compound; symmetry; theory; hole mass [m_e]
monoclinic Sc2MnMg2S6; C2/m; ML-DFT-r2SCAN; 3.9
tetragonal UKF8; P4/nmm; ML-DFT-r2SCAN; 11.4